Within ML-r2SCAN, a (100)-oriented surface of As2 Be1 Sn1 (space group Pna2_1, #33) is found to have an ionization potential of 5.1 eV.
Within ML-r2SCAN, a (100)-oriented surface of orthorhombic Sc2Mo3O12 is found to have an ionization potential of 8.4 eV.
A (20-1)-oriented surface of Bi18 Eu1 Ge2 O40 Ru2 Y3 (space group C2/m, #12) was studied in ML-r2SCAN, where its ionization potential equals 4.0 eV.
Within ML-r2SCAN, a (100)-oriented surface of Ga2 O6 Rh1 Sc1 (space group P2_1/m, #11) is found to have an ionization potential of 5.2 eV.
Within ML-r2SCAN, a (13-3)-oriented surface of F5 Fr1 K4 (space group C2/m, #12) is found to have an ionization potential of 5.8 eV.
The (100) surface of Ni2ZrO4 (space group C2/m) was studied in ML-r2SCAN, where its ionization potential equals 5.6 eV.
Within ML-r²SCAN+rVV10, a (112)-oriented surface of Br1 Hf1 I5 K1 Rb1 (space group I4mm, #107) is found to have an ionization potential of 6.3 eV.
A (001)-oriented surface of Ge1 Se4 Tl1 Y1 (space group P2_1, #4) was studied in ML-r2SCAN, where its ionization potential equals 5.3 eV.
Within ML-r2SCAN, a (0001)-oriented surface of Mn1 O3 Os1 (space group R-3, #148) is found to have an ionization potential of 3.6 eV.
A (010)-oriented surface of Ga1 I1 Te1 (space group Pnma, #62) was studied in ML-r²SCAN+rVV10, where its ionization potential equals 6.0 eV.
Within ML-r²SCAN+U, a (10-17)-oriented surface of Co1 Er1 O3 (space group R-3c, #167) (remark: 4f levels left out) is found to have an ionization potential of 5.7 eV.
Within ML-r2SCAN, the (001) surface of LaFe6Pd2TlSb24 (space group P2) is found to have an ionization potential of 4.6 eV.